formula; symmetry; system; theory; remark; result
ScP/GaN(0001) Schottky junction; -; -; ML-r2SCAN with HSE06 band edges; this method failed a lab check; φBn 1.11 eV
barium zinc oxide (BaZnO2); Pna21, no. 33; Zn on the Ba site (Zn_Ba); ML-r2SCAN with HSE06 band edges; further charges may be stable; acceptor ionization energy (0/−) 3.38 eV
Si/Si0.78125Ge0.15625Sn0.0625 on GaAs(001); -; -; ML-HSE06 + SOC; this method failed a lab check; band offset CBM(Si0.78125Ge0.15625Sn0.0625) − CBM(Si) 0.26 eV
amorphous Tb0.6Ga0.4O1.5/1L MoTe2 interface; -; -; ML-r2SCAN with hybrid band edges; "a learned potential made the glass; this method failed a lab check; 4f levels left out"; electron tunneling barrier 1.88 eV
CaAg2GeSe4; I-4, no. 82; (110) surface plane; ML-r2SCAN+rVV10; -; surface energy per unit area 0.50 J/m2
lanthanum cobalt oxide (LaCoO3); R-3c, no. 167; (01-12) surface plane, from the bulk band edges; ML-DFT (r2SCAN); -; ionisation energy 4.60 eV
Ga5Lu3O12 garnet; -; interstitial Ga (Ga_i); ML-hybrid DFT (HSE06); further charges may be stable; E(+/0) - E_VBM 5.34 eV
Cmce CoGe2(111) on I-42d CdSnAs2(100); -; -; ML-r2SCAN+rVV10 with HSE06 band edges; this method failed a lab check; φBn -0.20 eV
PbSnO3–LaScO3 heterointerface, coherently strained to (001)-oriented NdScO3; -; -; an ML model of a dielectric-dependent hybrid + SOC; this method failed a lab check; band offset CBM(LaScO3) − CBM(PbSnO3) 2.56 eV
palladium nickel carbide (Pd2NiC); Pmmn, no. 59; -; ML-DFT (r2SCAN); -; plasma frequency 4.11 eV
MgAg2SiTe4; I-42m, no. 121; P at the Si position (P_Si); ML-r2SCAN+rVV10 with HSE06 band edges; further charges may be stable; E(+/0) - E_VBM 0.61 eV
GaSb–In0.25Al0.3125Ga0.4375Sb heterointerface, coherently strained to (001)-oriented Al0.375Ga0.625Sb; -; -; ML-HSE06 + SOC; this method failed a lab check; band offset CBM(In0.25Al0.3125Ga0.4375Sb) − CBM(GaSb) 0.24 eV
intermetallic Y3RhAg2; Cmmm, no. 65; -; ML-DFT (r2SCAN); -; ΔHf -0.49 eV atom⁻¹
intermetallic Sr2MgIn9Bi6; Cmm2, no. 35; -; ML-r2SCAN+rVV10; -; plasma frequency 2.84 eV
1L ZrS3/Rh(110) interface; -; -; ML-r2SCAN+rVV10; -; unrelaxed work of adhesion 3.53 J/m2
crystalline PbWN2 gate on amorphous ZrO2, with 4.5 O/nm² at the interface; -; -; ML-DFT (r2SCAN); "a learned potential made the glass; this method failed a lab check"; effective work function (EWF) 4.60 eV
ordered CdTe0.8Se0.2; P3m1, no. 156; H interstitial defect (H_i); ML-r2SCAN+rVV10 with HSE06 band edges; further charges may be stable; E(+/0) - E_VBM 1.05 eV
Ga0.625In0.375As–Al0.75In0.25As heterointerface, coherently strained to (001)-oriented InP; -; -; ML-HSE06 + SOC; this method failed a lab check; band offset CBM(In0.25Al0.75As) − CBM(In0.375Ga0.625As) 0.80 eV
Mg2SiO4; Cmc21; interstitial H, in the growth that favours it most; ML-r2SCAN with HSE06 band edges; further charges may be stable; defect formation energy with EF halfway between the VBM and CBM 1.88 eV
ScNbO4; P2/c; Nb on Sc's site, in the growth that favours it most; ML-r2SCAN with HSE06 band edges; further charges may be stable; defect formation energy with EF halfway between the VBM and CBM -1.96 eV
intermetallic La2AgZn3; Fmmm, no. 69; (113) surface plane; ML-DFT (r2SCAN); -; work function Φ 3.22 eV
YZn2HO3; P4/nmm, no. 129; H vacancy (V_H); ML-hybrid DFT (HSE06); further charges may be stable; acceptor ionization energy (0/−) 2.80 eV
KSr3GaTe5O12; P63mc; -; ML-DFT (r2SCAN); -; total (electronic + ionic) dielectric constant 10.9
Na4HfO4; P-1; Gd on Na's site; ML-r2SCAN with HSE06 band edges; "further charges may be stable; 4f levels left out"; acceptor ionization energy (0/−) 4.83 eV
Mg2Ag3B2RuO9; Cmm2, no. 35; -; ML-DFT (r2SCAN); -; average electron effective mass 4.2 m_e
Zn0.625Cd0.375Se0.3125Te0.6875–Mg0.875Zn0.125Te heterointerface, coherently strained to (001)-oriented InP; -; -; ML-HSE06 + SOC; this method failed a lab check; band offset CBM(Zn0.125Mg0.875Te) − CBM(Zn0.625Cd0.375Se0.3125Te0.6875) 0.60 eV
Cs3NdMo3O12; P21/c; (011) surface, from the bulk band edges; ML-hybrid DFT (HSE06); 4f levels left out; ionisation energy 7.21 eV
LaAlO3/KNbO3 on LaAl0.5Ga0.5O3(001); -; -; an ML model of a dielectric-dependent hybrid + SOC; this method failed a lab check; band offset VBM(LaAlO3) − VBM(KNbO3) -0.02 eV
VCa2; P63/mmc; (0001) surface; ML-RPBE; -; RPBE adsorption energy of Cl -2.71 eV
In0.375Ga0.625As0.9375Sb0.0625/In0.25Al0.75As on GaAs(001); -; -; ML-HSE06 + SOC; this method failed a lab check; band offset VBM(In0.375Ga0.625As0.9375Sb0.0625) − VBM(In0.25Al0.75As) 0.58 eV
In in Mo at 550 K; -; -; ML-DFT (r2SCAN); -; ΔG_seg at grain boundaries -0.94 eV
SrNi2CuGa4; R-3m; -; ML-DFT (r2SCAN); -; plasma frequency 5.15 eV